Estimates for ideal, clean interfaces

P63/mmc C(0001) on Cmcm ZrSi2(010) was studied in ML-r2SCAN+rVV10, where its separation work equals 1.04 J m-2.
P63/mmc Ta2AlC(0001) on P63/mcm Zr5Al3C(10-10) was studied in ML-r2SCAN+rVV10, where its separation work equals 4.41 J m-2.